ML-r²SCAN gives cubic YPtAgAu (space group F-43m, No. 216) (remark: without LO-TO splitting) a top optical phonon of 159 cm⁻¹. ML-r2SCAN+rVV10 gives Ga4Se3 (space group Pnnm) a mean electron mass of 0.225 electron masses. ML-RPBE predicts that the (201) surface of Sc3Ga2 (space group P4/mbm) has an adsorption energy of OH by RPBE of -2.30 eV. ML-r²SCAN gives tetragonal Ca2NiO4 (space group I4/mmm, No. 139) an energy of formation of -2.23 eV per atom. ML-r2SCAN+rVV10 predicts that amorphous 48ZrO2–35.1HfO2–14Al2O3–2.9Y2O3 (mol%) (remark: a learned potential made the glass) has a Young's modulus of 143 GPa. ML-r²SCAN gives the Ta2Co–AlGaN2(000-1) interface an interface energy of 0.99 J/m². ML-r²SCAN gives the Zr impurity in Mo at T = 500 K a free energy of segregation to grain boundaries of -0.64 eV. ML-HSE gives the Sn_In defect in cubic InAl3P4 (space group P-43m, No. 215) (remark: further charges may be stable) a transition level above valence band (+1/0) of 2.36 eV. ML-r²SCAN predicts that amorphous 38.3La2O3–35.7Al2O3–26.1SiO2 (mol%) (remark: a learned potential made the glass) has a predicted gap with tail states of 4.25 eV. ML-r2SCAN+rVV10 gives Sn5I7Br3 (space group C2/m) a hole mass of 0.96 m_e. ML-r2SCAN+rVV10 with HSE06 band edges predicts that the V_Te defect in monoclinic Ag2In2TeSe3 (space group C2, No. 5) (Δμ at the growth limit of lowest defect ΔHf) (remark: further charges may be stable) has a formation energy with Fermi level in mid gap of 1.79 eV. ML-r²SCAN predicts that TaFeNiIr (space group Pmmm) has a resistivity at 300 K of 13.7 μΩ cm.